Surrogate-model predictions

Calculations on NbRu(110) deposited on Pd(100) with ML-r2SCAN+rVV10 yield a work of separation of 5.37 J m-2.